# Values estimated by a neural network for materials that may not exist

According to ML-r²SCAN, a (010)-oriented Na₈Ag₈Bi₇GaF₄₀ surface in P-1 has an ionization energy of 5.96 eV.
At the ML-r²SCAN level, the (100) surface of Na2ZnPtO4 in P2/m shows an ionization energy of 3.78 eV.
According to ML-r²SCAN+rVV10, a (110)-oriented HfOTe surface in P4/nmm has an ionization energy of 5.01 eV.
At the ML-r²SCAN+rVV10 level, a (0001)-oriented barium hexafluorostannate surface in R-3m shows an ionization energy of 8.68 eV.
At the ML-r²SCAN level, a (100)-oriented Fe₂Te₃O₁₂ surface in Pbcn shows an ionization energy of 7.73 eV.
At the ML-r²SCAN+rVV10 level, a (001)-oriented KBe₄P₃ surface in Cmcm shows an ionization energy of 1.75 eV.
According to ML-r²SCAN, a (112)-oriented LuGaO₃ surface in Pnma has an ionization energy of 6.64 eV.
According to ML-r²SCAN, a (110)-oriented silicon disulfide surface in I-43m has an ionization energy of 6.58 eV.